Machine-learning estimates, not calculations

An O(C)-F(i) pair in diamond (C) was studied in ML-HSE06 hybrid DFT, where its Eb (neutral defects, energy cost of separating the pair) equals 5.83 eV.
Within surrogate HSE06 hybrid DFT, a Fe(i)-Li(i) pair in gallium nitride GaN is found to have an Eb (Fe(i)⁰ + Li(i)⁺ → (Fe(i)–Li(i))⁺, energy cost of separating the pair) of 0.25 eV.
Within ML-HSE06 hybrid DFT, a C(N)-Ga(B) pair in BN in F-43m (remark: shallow levels aren't counted) is found to have a transition level ε(+/0) measured from the VBM of 0.57 eV.
An Ag(Si)-Ge(Si) pair in Si was studied in ML-predicted HSE06 hybrid DFT (remark: shallow levels aren't counted), where its transition level ε(+/0) measured from the VBM equals 0.19 eV.
Within estimated HSE06 hybrid DFT, Hf on C's site next to interstitial Fe in 3C-SiC in F-43m is found to have an Eb (neutral defects, energy cost of separating the pair) of 0.68 eV.
A Ti(Hf)-W(Hf) pair in monoclinic HfO2 in P2_1/c was studied in surrogate HSE06 hybrid DFT (remark: shallow levels aren't counted), where its transition level ε(+/0) measured from the VBM equals 3.45 eV.
A Sn(Mg)-Zr(Mg) pair in magnesium oxide MgO was studied in ML-HSE06 hybrid DFT, where its Eb (EF = Ev + Eg/2, energy cost of separating the pair) equals -1.7 eV.
A F(O)-Se(O) pair in m-ZrO2 was studied in ML-estimated HSE06 hybrid DFT (remark: shallow levels aren't counted), where its transition level ε(0/-) measured from the VBM equals 5.11 eV.
Cl on N's site next to interstitial Fe in wurtzite AlN in P63mc was studied in ML-predicted HSE06 hybrid DFT (remark: shallow levels aren't counted), where its transition level ε(4+/3+) measured from the VBM equals 0.48 eV.
Within ML-HSE06 hybrid DFT, a C(i)-Ni(i) pair in theta-Al2O3 (remark: shallow levels aren't counted) is found to have a transition level ε(0/-) measured from the VBM of 4.84 eV.
A Ga(O)-Ti(Y) pair in cubic Y2O3 was studied in ML-predicted HSE06 hybrid DFT, where its Eb (neutral defects, energy cost of separating the pair) equals 2.08 eV.
Within estimated HSE06 hybrid DFT, a Sr(Mo)-Ta(Mo) pair in molybdenite (MoS2) in P6_3/mmc (remark: shallow levels aren't counted) is found to have a transition level ε(2-/3-) measured from the VBM of 1.24 eV.
C on Ga's site next to Mn on Ga's site in zinc-blende GaAs in F-43m was studied in ML-estimated HSE06 hybrid DFT, where its Eb (p-type limit, EF = Ev, energy cost of separating the pair) equals 0.08 eV.
Within ML-predicted r2SCAN meta-GGA, P diffusing interstitially in GeO2 in P4_2/mnm (rutile, q = -1) is found to have a migration barrier of 1.51 eV.
Cu on Si's site next to P on Si's site in Si2N2O in Cmc21 was studied in ML-predicted HSE06 hybrid DFT, where its Eb (Cu(Si)³⁻ + P(Si)⁻ → (Cu(Si)–P(Si))⁴⁻, energy cost of separating the pair) equals -0.68 eV.
Within ML-HSE06 hybrid DFT, a Nb(Ti)-Be(i) pair in anatase TiO2 is found to have an Eb (neutral defects, energy cost of separating the pair) of -0.23 eV.
A Ga(Hf)-Si(Zr) pair in hafnium zirconium oxide HfZrO4 in Pc (an ordered alloy) was studied in surrogate HSE06 hybrid DFT, where its Eb (neutral defects, energy cost of separating the pair) equals 0.77 eV.
Within surrogate HSE06 hybrid DFT, Bi on Ge's site next to a vacancy of Ge in diamond-cubic Ge in Fd-3m is found to have an Eb (EF = Ev + Eg/2, energy cost of separating the pair) of 1.48 eV.
Cr migration by the interstitial mechanism in SnO in P4/nmm (tetragonal, charge +2) was studied in surrogate HSE06 hybrid DFT, where its migration barrier equals 0.73 eV.
Interstitial H next to interstitial N in zinc-blende SiGe in F-43m (an ordered alloy) was studied in ML-estimated HSE06 hybrid DFT, where its Eb (H(i)⁺ + N(i)⁻ → (H(i)–N(i))⁰, energy cost of separating the pair) equals 1.97 eV.
A Sr(Sn)-v(Sn) pair in tetragonal rutile SnO2 was studied in surrogate HSE06 hybrid DFT, where its Eb (neutral defects, energy cost of separating the pair) equals 3.02 eV.
Ag on Hf's site next to Ag on Hf's site in HfSiO4 in I41/amd was studied in ML-estimated HSE06 hybrid DFT, where its Eb (neutral defects, energy cost of separating the pair) equals 0.63 eV.
Within ML-predicted r2SCAN meta-GGA, Al diffusing interstitially in zinc telluride ZnTe (q = +1) is found to have a migration barrier of 1.01 eV.
An As(O)-Cd(Zn) pair in zinc oxide ZnO was studied in ML-HSE06 hybrid DFT, where its Eb (As(O)⁺ + Cd(Zn)⁺ → (As(O)–Cd(Zn))²⁺, energy cost of separating the pair) equals 0.49 eV.